The numbers that follow are not calculations or measurements: all are machine-learned estimates of what the specified method would give. Some random noise has been added.

System: one zinc atom in place of a host Si atom at the Si(001) face beneath a layer of Pb (remark: an idealized interface); functional: ML-estimated r²SCAN; best-site segregation energy (interface minus semiconductor interior): -1.56 eV.
According to ML-estimated r²SCAN, the interfacial dopant segregation energy for one tin atom in place of a host Si atom placed at the Y3Ge5 (AlB2 type with ordered vacancies)-on-Si(111) interface (remark: an idealized interface) equals -0.1 eV.
ML-estimated HSE06 | the hydrogen-tungsten pair (H_{O}–W_{i}) in tetragonal tin(II) oxide | pairing energy (positive = bound) for neutral pair from neutral constituents | 0.1 eV
Applied to Pd (fcc) on Si(001) with one aluminum atom in place of a host Si atom at the interface (remark: an idealized interface), ML-estimated r²SCAN gives the interface segregation energy as -1.5 eV.
For the complex formed by a substitutional lanthanum impurity and a substitutional cobalt impurity in diamond cubic Si, the binding energy (positive if they attract) (between neutral defects) at the ML-estimated HSE06 level of theory is about 1.9 eV.
Modelling Fe on Si's site next to interstitial Pd in zinc-blende SiGe (F-43m, an ordered alloy) with ML-estimated HSE06, one finds that the E_b (positive means attraction) for neutral defects is 2.0 eV.
ML-estimated r²SCAN | Ni(111) on ZrN(110) with hydrogen at an areal density of 7.9 nm^-2 where the two meet (remark: not checked against measurements) | work of adhesion (energy per area to part the interface into relaxed surfaces, leaving the impurity where the energy is lower) | about 2.0 J m⁻²
